Estimates, from a fitted model

Columns: ML-estimated lattice thermal conductivity [W m⁻¹ K⁻¹]; ML-estimated polycrystalline shear modulus [gigapascals]; ML-estimated total thermal conductivity [W m⁻¹ K⁻¹]
indium silver selenide (In4AgSe3): 0.64, 17.6, 0.71
RuGe0.09Sb2Te0.91: 1.36, 39.6, 2.14
tantalum niobium cobalt antimonide (Ta0.129Nb0.731CoSb): 3.38, 73, 5.0
LuOs4Au: 6.1, 94, 8.6
Te7GeBi3P: 0.465, 18.9, 0.66
Zr0.86CoO0.1Sb0.9: 8.5, 80, 10.5
Pr3Ge6Rh4 (Pnma): 2.95, 52, 8.5
ErSbPt: 3.08, 57, 3.17
tetragonal Ta4.77Te3.76O0.24 (No. 87): 3.04, 32.9, 2.32
TeGe2S: 1.20, 15.3, 1.02
NiSiP2: 18.1, 64, 18.3
calcium strontium iron antimonide (Ca0.1862Sr0.7938Fe4Sb12.08): 1.59, 51, 1.74
Cu2Ga0.11Ge0.89Se3: 2.05, 21.9, 1.57
copper silver indium telluride (Cu0.23Ag0.77InTe2): 1.33, 15.4, 1.29
neodymium rhenium phosphide (Nd2Re3P5): 6.5, 80, 8.8
Ni4Ti8Sb3As3: 6.1, 62, 5.2
Mg3SiNi2: 3.84, 51, 31.5
orthorhombic intermetallic YbInCo2 (No. 51): 5.6, 40.1, 13.2
intermetallic EuAg0.8Cu0.2Bi: 1.03, 23.5, 1.27
Co2Ga0.1Ge0.9S3: 5.6, 45.3, 3.62
vanadium copper selenide (VCuSe2): 2.23, 32.8, 1.82
GdB3.76Ge0.24: 18.7, 126, 17.5
trigonal beryllium cadmium germanide (Be2CdGe2) (No. 164): 5.2, 41.7, 21.9
intermetallic ScInAu: 4.60, 44.6, 18.4
rubidium mercury gallium sulfide (RbHgGaS3): 0.81, 14.1, 0.69
lutetium iron cobalt antimonide (LuFe0.9Co0.1Sb): 2.99, 47.2, 2.65
rhodium tungsten sulfide (Rh2WS6): 13.8, 56, 10.3
Na5Er3As2Se4S6: 1.24, 21.2, 0.94
monoclinic aluminum monotelluride (No. 12): 4.22, 13.7, 7.7
manganese iron phosphide (Mn2.3Fe0.7P): 6.1, 73, 3.29
trigonal Mg3P0.045As1.455Bi0.49Te0.01 (No. 164): 1.09, 20.5, 1.44
TaSnC: 12.1, 69, 17.2